Estimated by a model fitted to DFT

{"compound": "o-HfO2", "space_group": "Pca21", "system": "W–Li defect pair (W_Hf–Li_Hf)", "method": "surrogate HSE06", "pair binding energy ((Li_Hf-W_Hf)[2+] formed from Li_Hf[0] + W_Hf[2+], energy cost of separating the pair) [eV]": 0.51}
{"compound": "4H-SiC", "system": "I–Au defect pair (I_C–Au_Si)", "method": "ML-predicted HSE06", "remark": "shallow levels aren't counted", "transition level ε(+/0) measured from the VBM [eV]": 1.88}